Estimates for ideal, clean interfaces

At the estimated r²SCAN+rVV10 level, a tetragonal MoO2(001)/InI(010) junction (remark: this method failed a lab check: work of separation) shows an interface separation energy of 1 J/m².

According to estimated r²SCAN+rVV10, a ScPt(111)/AlInAs2(100) [zincblende (110)] junction (remark: this method failed a lab check: work of separation) has an interface separation energy of 1.9 J/m².

At the estimated r²SCAN+rVV10 level, a Ga(111)/Ti(10-10) junction shows an interface separation energy of 3.5 J/m².

At the estimated r²SCAN+rVV10 level, Ce(111) on SrMoO3(110) (cubic perovskite structure) (remark: this method has passed no lab check, and failed one on pairs that react) shows a work of interfacial separation per unit area of 2.9 J/m².

At the estimated r²SCAN+rVV10 level, a SrHg(110)/CdTe(100) junction (remark: this method failed a lab check: work of separation) shows an interface separation energy of 1 J/m².

At the estimated r²SCAN+rVV10 level, an InP(100)/PtAs2(100) junction shows an interface separation energy of 1.8 J/m².

At the estimated r²SCAN+rVV10 level, Fm-3m ScSe(100) on Pm-3m CsPbF3(100) (remark: this method failed a lab check: work of separation) shows an interface separation energy of 0.5 J/m².

According to estimated r²SCAN+rVV10, a RbDyO2(0001)/SrZnO2(001) junction has an interface separation energy of 0.5 J/m².